| Crystal | Symmetry | Case | Theory | Remark | Result |
|---|---|---|---|---|---|
| amorphous Si22.1Al6.4Ta5O66.4 | - | - | an ML model of a learned potential | - | density 2.99 g/cm³ |
| manganese in aluminum at 500 K | - | - | ML-r2SCAN | - | free energy of segregation to grain boundaries -0.10 eV |
| LiBa3RuMoO9 | P-3m1 | - | ML-r²SCAN+U and HSE06 | - | electronic permittivity 4.88 |
| crystalline Ni3Pt/a-ZrO2 gate stack | - | - | ML-r2SCAN | a learned potential made the glass; this method failed a lab check | effective work function 4.68 eV |
| largely disordered Sc3V/a-Al2O3 gate stack, interfacial oxygen 2 nm⁻² | - | - | ML-r2SCAN | a learned potential made the glass; this method failed a lab check | effective work function 3.31 eV |
| Ge4MoS6 | Cc, monoclinic | - | ML-r²SCAN+rVV10 | - | hole mass 2.08 m_e |
| HfTa3Te7 | I-4m2, tetragonal | - | ML-r²SCAN, quasi-harmonic to first order | - | mean linear thermal expansion at 300 K by r2SCAN 10.5 10⁻⁶/K |
| Rb2ZrHg2H2Cl6 | P4/mmm, tetragonal | - | ML-r²SCAN and r²SCAN+rVV10 | - | electronic permittivity 3.61 |
| La5Ga2Sb | I4/mcm, tetragonal | - | ML-r2SCAN | - | energy of formation -0.75 eV per atom |
| Cu(001) deposited on BaO(110) | - | - | ML-r²SCAN+rVV10 with HSE06 band edges | - | electron barrier 0.76 eV |
| film of La2O2S(0001) on BaO2(110), fit 2 | - | - | ML-r²SCAN+rVV10 | this method failed a lab check | work of separation 0.61 J/m² |
| Sr2PtO4 | C2/m, monoclinic | (101) surface | ML-r2SCAN | - | ionization potential 3.40 eV |
| Sr5Rh | Pmma, orthorhombic | - | ML-r2SCAN | - | estimated band gap 0.00 eV |
| interface between a-B2O3 and SiGe | - | - | ML-r²SCAN with hybrid band edges | a learned potential made the glass; this method failed a lab check | electron barrier 4.17 eV |
| Fm-3m Ag(110) on Pm-3m SrTiO3(100) | - | - | ML-r²SCAN+rVV10 | this method failed a lab check | work of separation 0.99 J/m² |
| amorphous Zn21.4In18.2Mg5.9O54.5 | - | - | ML-r²SCAN+rVV10 | a learned potential made the glass | Young's modulus 103 GPa |
| Al | - | cobalt dissolved at low concentration | ML-r2SCAN | - | heat of solution from its element -0.71 eV |
| Cd0.6875Zn0.3125Se/Mg0.3125Cd0.6875S heterostructure, (001) orientation, at the in-plane lattice constant of InAs0.6875P0.3125 | - | - | ML-HSE06 + spin-orbit coupling | this method failed a lab check | hole barrier from the first layer into the second 0.64 eV |
| Sc3Mg/a-HfO2 gate stack, interfacial oxygen 7 nm⁻² | - | - | ML-r2SCAN | a learned potential made the glass; this method failed a lab check | effective work function 3.33 eV |
| AgZn3Ga4 | C2/m, monoclinic | - | ML-r2SCAN | - | estimated band gap 0.00 eV |
| CoRuAl2 | Fm-3m | - | ML-r2SCAN | - | shear modulus 126 GPa |
| Ga0.5In0.5Sb/In0.3125Al0.6875As0.3125Sb0.6875 heterostructure, (001) orientation, at the in-plane lattice constant of InP | - | - | ML-HSE06 + spin-orbit coupling | this method failed a lab check | hole barrier from the first layer into the second 0.62 eV |
| IrSe2Cl4 | P-1, triclinic | - | ML-r²SCAN+rVV10 | - | energy of formation -0.55 eV per atom |
| MgCd4Te5 | I-4m2 | - | ML-HSE06 | - | estimated band gap 1.84 eV |